Ca8CrSn16W in Pmm2, #25 | ML-DFT-r2SCAN | interband part of Im ε(ω) at a photon energy of 1.5 eV 26.1
CeMgCu2 in P63/mmc | ML-DFT-r2SCAN | interband part of Im ε(ω) at a photon energy of 1.5 eV 20.5
Ba3Cu2Ga2 in C2/m, #12 | ML-DFT-r2SCAN | interband part of Im ε(ω) at a photon energy of 1.5 eV 18.4
Ba3Li8Ge3 in Immm, #71 | ML-DFT-r2SCAN | interband part of Im ε(ω) at a photon energy of 1.5 eV 12.3
Y2As6CuB in R-3m | ML-DFT-r2SCAN | interband part of Im ε(ω) at a photon energy of 1.5 eV 18.2
Y3Pd in Cmcm | ML-r2SCAN+rVV10 | interband part of Im ε(ω) at a photon energy of 1.5 eV 22.2
FAg2Pt2 in I4/mmm | ML-DFT-r2SCAN | interband part of Im ε(ω) at a photon energy of 1.5 eV 15.1
Pd6Bi2P in Fm-3m, #225 | ML-DFT-r2SCAN | interband part of Im ε(ω) at a photon energy of 1.5 eV 24.3